Surrogate-model predictions

Pnma BaCu2Se2(001) on I-42d CuAlS2(110); ML-r2SCAN+rVV10; work per unit area to separate the interface into two free surfaces: 0.9 J/m²
P63/mcm Zr5Si3(10-10) on I4/mcm W2B(211); ML-r2SCAN+rVV10; work per unit area to separate the interface into two free surfaces: 4.6 J/m²
Ti3Al(10-10) (P6_3/mmc) deposited on TaN(11-20) (P-62m); ML-r2SCAN+rVV10; work per unit area to separate the interface into two free surfaces: 4.6 J/m²
P63/mmc Ti2GaN(10-11) on Pm-3m YbPd(110); ML-r2SCAN+rVV10; work per unit area to separate the interface into two free surfaces: 2.2 J/m²